Properties predicted by machine learning for possibly hypothetical materials (not calculations):

With ML-r2SCAN meta-GGA, we obtain for HoZrSb [I4/mmm] a Drude plasma frequency of 3.42 eV.
With ML-r2SCAN+rVV10, we obtain for Fm-3m NaI(100) on I4/mmm K2MgH4(001) (remark: this method failed a lab check) a separation work of 0.22 J/m^2.